ML estimates (not first-principles results)

When Ba12Al10Sn6Rh3 (space group P-3m1) is calculated with ML-r²SCAN, the shear modulus G is 22 GPa.
When Sc12Pt6In (space group Im-3) is calculated with ML-r²SCAN, the shear modulus G is 35 GPa.
We ran ML-r²SCAN on Sc2HfC3 (space group Cmmm) and found that its shear modulus G is 119 GPa.
We ran ML-r²SCAN on NiTh2CN2 (space group Immm) and found that its shear modulus G is 96 GPa.
We ran ML-r²SCAN on ScNiAg2 (space group I4/mmm) and found that its shear modulus G is 41 GPa.
When Li6NpO6 (space group R-3m) is calculated with ML-r²SCAN, the shear modulus G is 41 GPa.
We ran ML-r²SCAN on Hf3Zr3UMo3Au2 (space group R-3m) and found that its shear modulus G is 58 GPa.
When ordered CaTe0.8Se0.1S0.1 (space group Pban) is calculated with ML-r²SCAN, the shear modulus G is 28 GPa.